# Estimates from a network trained on simulations for possibly hypothetical materials

Q: What does ML-DFT (r2SCAN) give for amorphous Ge58Mg34La8 oxynitride with 20% N (remark: a learned potential made the glass)?
A: The formation energy is -2.14 eV/atom.

Q: What does ML-DFT (r2SCAN) give for a-Si16.1Mg14.8Al9.6Ti3.1O33.8N22.5 (remark: a learned potential made the glass)?
A: The formation energy is -2.20 eV/atom.

Task: estimate the ML-r2SCAN+D3 result for amorphous germanium-tellurium-selenium (60 at.% Ge, 29 at.% Te and 11 at.% Se) (remark: a learned potential made the glass).
Answer: formation energy 0.03 eV/atom

Task: estimate the ML-r2SCAN+D3 result for amorphous gallium-silicon-arsenic-antimony (38 at.% Ga, 28 at.% Si, 19 at.% As and 15 at.% Sb) (remark: a learned potential made the glass).
Answer: formation energy -0.28 eV/atom

Q: What does ML-r2SCAN+D3 give for amorphous gallium-arsenic-selenium (19 at.% Ga, 20 at.% As and 61 at.% Se) (remark: a learned potential made the glass)?
A: The formation energy is -0.28 eV/atom.

Task: estimate the ML-r2SCAN+D3 result for amorphous gallium-arsenic-selenium-sulfur (6 at.% Ga, 10 at.% As, 76 at.% Se and 8 at.% S) (remark: a learned potential made the glass).
Answer: formation energy -0.03 eV/atom

Task: estimate the ML-r2SCAN+D3 result for amorphous germanium-silicon-sulfur (25 at.% Ge, 15 at.% Si and 60 at.% S) (remark: a learned potential made the glass).
Answer: formation energy -0.39 eV/atom

Task: estimate the ML-r2SCAN+D3 result for amorphous germanium-arsenic-antimony-tellurium-selenium (32 at.% Ge, 9 at.% As, 11 at.% Sb, 34 at.% Te and 14 at.% Se) (remark: a learned potential made the glass).
Answer: formation energy 0.02 eV/atom